* Rh₂S₆SiZn (space group P3̄m1): ML-DFT-HSE06 (remark: without LO-TO splitting) maximum zone-center phonon frequency (no LO-TO splitting) 478 cm-1
* Ba2SrUO6 (space group P21/c): ML-DFT-r2SCAN (remark: without LO-TO splitting) maximum zone-center phonon frequency (no LO-TO splitting) 718 cm-1
* Au₂S₃SeSiSr (space group P1): ML-r²SCAN+rVV10 (remark: without LO-TO splitting) maximum zone-center phonon frequency (no LO-TO splitting) 495 cm-1
* ordered Rb₆FeTe₁.₇₅S₀.₂₅ (space group C2): ML-r²SCAN+rVV10 (remark: without LO-TO splitting) maximum zone-center phonon frequency (no LO-TO splitting) 240 cm-1
* BeF₄Na₂ (space group Cmcm): ML-DFT-r2SCAN (remark: without LO-TO splitting) maximum zone-center phonon frequency (no LO-TO splitting) 896 cm-1
* LiRb₂S₆Sc₃ (space group P3̄m1): ML-r²SCAN+rVV10 (remark: without LO-TO splitting) maximum zone-center phonon frequency (no LO-TO splitting) 376 cm-1
* As₆K₆S₃₀Sc₈U₃ (space group Cc): ML-DFT-r2SCAN (remark: without LO-TO splitting) maximum zone-center phonon frequency (no LO-TO splitting) 422 cm-1
* Ca₅PbS₆ (space group C2/m): ML-r²SCAN+rVV10 (remark: without LO-TO splitting) maximum zone-center phonon frequency (no LO-TO splitting) 287 cm-1
* S₄Se₄SiY₄ (space group F4̄3m): ML-r²SCAN+U (remark: without LO-TO splitting) maximum zone-center phonon frequency (no LO-TO splitting) 428 cm-1
* Ho₂O₈PV (space group I4̄m2): ML-DFT-r2SCAN (remark: without LO-TO splitting) maximum zone-center phonon frequency (no LO-TO splitting) 1042 cm-1
* MoP₃Y (space group Ama2): ML-DFT-r2SCAN (remark: without LO-TO splitting) maximum zone-center phonon frequency (no LO-TO splitting) 435 cm-1
* BiO₅Ti₂ (space group P1̄): ML-r²SCAN+U (remark: without LO-TO splitting) maximum zone-center phonon frequency (no LO-TO splitting) 763 cm-1
* C₁₀H₁₂I₂N₂ (space group P1̄): ML-r²SCAN+rVV10 (remark: without LO-TO splitting) maximum zone-center phonon frequency (no LO-TO splitting) 3274 cm-1
* Ba2DyTaO6 (space group P321): ML-r²SCANh (remark: without LO-TO splitting) maximum zone-center phonon frequency (no LO-TO splitting) 827 cm-1
* Ag₆O₂₆Se₃U₂Zn₈ (space group Cmcm): ML-DFT-r2SCAN (remark: without LO-TO splitting) maximum zone-center phonon frequency (no LO-TO splitting) 797 cm-1
* Lu₂O₆W (space group P4₂/mnm): ML-DFT-r2SCAN (remark: without LO-TO splitting) maximum zone-center phonon frequency (no LO-TO splitting) 851 cm-1
* BaF₅ (space group C2/c): ML-r²SCAN+U+rVV10 (remark: without LO-TO splitting) maximum zone-center phonon frequency (no LO-TO splitting) 663 cm-1
* Ag₂Se₆SiSrTe₂Zr₂ (space group Cm): ML-r²SCAN+rVV10 (remark: without LO-TO splitting) maximum zone-center phonon frequency (no LO-TO splitting) 416 cm-1
* Pd₈Se₂Zn (space group Cm): ML-r²SCAN+rVV10 (remark: without LO-TO splitting) maximum zone-center phonon frequency (no LO-TO splitting) 233 cm-1
* CaMg₂Te₃ (space group P3̄m1): ML-r²SCAN+rVV10 (remark: without LO-TO splitting) maximum zone-center phonon frequency (no LO-TO splitting) 261 cm-1
* B₃FeGe₃O₁₅Sc₂ (space group P1): ML-DFT-r2SCAN (remark: without LO-TO splitting) maximum zone-center phonon frequency (no LO-TO splitting) 1116 cm-1
* CaAlSiN3 (space group Cc): ML-DFT-r2SCAN (remark: without LO-TO splitting) maximum zone-center phonon frequency (no LO-TO splitting) 958 cm-1
* Cl₄O₂Rb₂U (space group P2₁): ML-r²SCAN+rVV10 (remark: without LO-TO splitting) maximum zone-center phonon frequency (no LO-TO splitting) 947 cm-1
* CaO₆V₃ (space group P2₁/c): ML-r²SCAN+U (remark: without LO-TO splitting) maximum zone-center phonon frequency (no LO-TO splitting) 696 cm-1